Machine-learning estimates, not calculations

1. ZnTe (110) grown on Sc2S3 (001): ML-r2SCAN+rVV10 interfacial work of separation 0.31 J/m2
2. TiAl (110) grown on ScAuSn (100): ML-r2SCAN+rVV10 (remark: this method failed a lab check: work of separation) interfacial work of separation 2.45 J/m2
3. Al (110) grown on TaSb2 (10-1): ML-r2SCAN+rVV10 interfacial work of separation 1.18 J/m2
4. Ru7B3 (0001) grown on NbSb2 (10-1): ML-r2SCAN+rVV10 interfacial work of separation 2.87 J/m2